Estimates from a network trained on simulations for real and hypothetical materials (not calculations):

Task: estimate the ML-r2SCAN+rVV10 result for CsTlSiSe₃(010) surface [P-1, triclinic].
Answer: ionization energy 4.6 eV

Task: estimate the ML-r2SCAN+rVV10 result for Fm-3m Cu(110)/Pnma PdSi(011) (remark: this method failed a lab check).
Answer: work of separation 3.0 J/m²

Q: What does ML-r2SCAN give for a-SiO₂/a-HfO₂ (oxide layer: 75% B + 25% Lu) (remark: a learned potential made the glass; this method failed a lab check; the HfO2 is largely crystalline)?
A: The threshold shift is -0.18 V.

Task: estimate the ML-r2SCAN result for ZrAs₂Si(151) surface [Cmcm, orthorhombic].
Answer: surface energy 0.9 J/m2

Task: estimate the ML-r2SCAN with HSE06 band edges result for a vacant fluorine site (Va_F) in calcium strontium fluoride CaSr₂F₆ [I4/mmm, tetragonal] (growth conditions giving the lowest defect formation energy) (remark: further charges may be stable).
Answer: formation energy with Fermi level in mid gap -2.1 eV

Task: estimate the ML-r2SCAN result for YPaO₂(SeO₃)₂ [Cmce, orthorhombic].
Answer: estimated band gap 2.9 eV

Task: estimate the ML-r2SCAN result for the C₄₉-TiSi₂/AlP(110) interface.
Answer: interface energy 1.2 J/m²

Task: estimate the ML-r2SCAN result for the (01-11) facet of magnesium aluminum silicide MgAl₂Si₂ [P-3m1, trigonal].
Answer: work function 3.9 eV

Q: What does ML-r2SCAN+rVV10 give for the TiN(001)/Sc₂Si₂O₇(110) interface (remark: this method failed a lab check)?
A: The work of separation is 1.0 J/m².

Q: What does ML-r2SCAN give for the scandium boride ScB [I4/m, tetragonal]?
A: The bulk modulus is 109 GPa.

Task: estimate the ML-r2SCAN result for amorphous SiO₂–Ta₂O₅ (90.1 mol% SiO₂, 9.9 mol% Ta₂O₅) (remark: a learned potential made the glass).
Answer: formation energy -2.9 eV/atom

Task: estimate the ML-r2SCAN result for Ca₂Cu₂In intermetallic [C2/m, monoclinic].
Answer: phonon-limited resistivity at 300 K 27 μΩ cm

Task: estimate the ML-r2SCAN+rVV10 with HSE06 band edges result for a C2/m CoGe(110) contact on Fm-3m ScN(100) (remark: this method failed a lab check).
Answer: electron barrier 0.1 eV

Task: estimate the ML-r2SCAN result for P in Pt at 750 K.
Answer: free energy of segregation to grain boundaries -1.4 eV

Task: estimate the ML-HSE06 with spin–orbit coupling result for the interface of InAs₀.₉₃₇₅P₀.₀₆₂₅ with In₀.₁₈₇₅Al₀.₇₅Ga₀.₀₆₂₅P on a (110) GaP substrate (remark: this method failed a lab check).
Answer: hole barrier from the first layer into the second 1.4 eV

Q: What does ML-r2SCAN, quasi-harmonic to first order give for the potassium gold hafnium oxide K₅Au₃Hf₄O₁₂ [C2/m, monoclinic]?
A: The mean linear thermal expansion at 300 K by r2SCAN is 8 10⁻⁶/K.

Q: What does ML-HSE06 give for interstitial hydrogen (Hᵢ) in tetragonal chalcocite (Cu₂S) (remark: further charges may be stable)?
A: The transition level above valence band (0/-1) is 1.1 eV.

Task: estimate the ML-HSE06 result for LaAsO₄(100) surface [I4₁/amd, tetragonal] (from the bulk band edges).
Answer: ionization energy 8.6 eV

Task: estimate the ML-r2SCAN result for the ZrNi/AlGaAs₂(110) interface.
Answer: interface energy 0.1 J/m²

Q: What does ML-r2SCAN with HSE06 band edges give for the WIr₃/AlN(10-10) interface (remark: this method failed a lab check)?
A: The electron barrier is 3.0 eV.

Q: What does ML-r2SCAN+rVV10 give for P6₃/mmc Ti(10-11)/P6₃/m AcBr₃(10-11) (remark: this method failed a lab check)?
A: The work of separation is 1.1 J/m².

Q: What does ML-r2SCAN give for the (011) surface of Mn6GaGe [I212121]?
A: The work function is 4.0 eV.

Q: What does ML-HSE06 give for the sodium niobium oxide NaNb₅O₈ [P4mm, tetragonal]?
A: The estimated band gap is 0.0 eV.

Q: What does ML-r2SCAN with HSE06's shift give for melt-quenched amorphous hafnium aluminum oxynitride (Al/(Hf+Al) = 0.24, N/(N+O) = 0.14) (remark: a learned potential made the glass; this method failed a lab check)?
A: The estimated Tauc gap is 4.3 eV.